Surrogate-model predictions

According to surrogate r2SCAN+rVV10, Im-3m Mo(110) on I-42d AgInSe2(101) (remark: this method failed a lab check: work of separation) has an ideal work of separation (W_sep) of 2.4 J m-2.

According to surrogate r2SCAN+rVV10, Ir (001) bonded to CaMoO4 (112) (remark: this method failed a lab check: a work of adhesion's change between two substrates) has a separation work of 1.1 J m-2.

At the surrogate r2SCAN+rVV10 level, Ag2F (01-11) on a NaO (10-10) substrate (remark: this method failed a lab check: work of separation) shows an ideal work of separation (W_sep) of 1.4 J m-2.

At the surrogate r2SCAN+rVV10 level, Im-3m W(100) on P212121 BeO2H2(001) (remark: this method failed a lab check: work of separation) shows an ideal work of separation (W_sep) of 2 J m-2.

At the surrogate r2SCAN+rVV10 level, I-42d CdSiAs2(110) on R-3m KErTe2(10-14) shows an ideal work of separation (W_sep) of 0.4 J m-2.

At the surrogate r2SCAN+rVV10 level, Nb3Pt (111) on a Cu2SnTe3 (101) substrate shows an ideal work of separation (W_sep) of 3.1 J m-2.

At the surrogate r2SCAN+rVV10 level, Hf (0001) on a HfC (100) substrate shows an ideal work of separation (W_sep) of 3.2 J m-2.

At the surrogate r2SCAN+rVV10 level, NbGa3 (101) on a hexagonal Co (0001) substrate shows an ideal work of separation (W_sep) of 3.4 J m-2.

According to surrogate r2SCAN+rVV10, YbIn (111) on an OsP2 (010) substrate (remark: this method failed a lab check: work of separation) has an ideal work of separation (W_sep) of 2.3 J m-2.

According to surrogate r2SCAN+rVV10, ThRh3 (111) on a Cu3Al (100) substrate has an ideal work of separation (W_sep) of 3.6 J m-2.

At the surrogate r2SCAN+rVV10 level, Zn (0001) on a RbCaF3 (100) substrate (remark: this method failed a lab check: work of separation) shows an ideal work of separation (W_sep) of 0.4 J m-2.

According to surrogate r2SCAN+rVV10, VTc (111) on an Yb (110) substrate has an ideal work of separation (W_sep) of 2.7 J m-2.

According to surrogate r2SCAN+rVV10, hexagonal C (0001) on a Cu (100) substrate has an ideal work of separation (W_sep) of 0.5 J m-2.

At the surrogate r2SCAN+rVV10 level, TiNiSn (110) on a NaHoS2 (10-14) substrate shows an ideal work of separation (W_sep) of 1.1 J m-2.

According to surrogate r2SCAN+rVV10, In (101) on a LaSb (100) substrate has an ideal work of separation (W_sep) of 0.9 J m-2.

At the surrogate r2SCAN+rVV10 level, LiCl (100) on a SnO (001) substrate shows an ideal work of separation (W_sep) of 0.2 J m-2.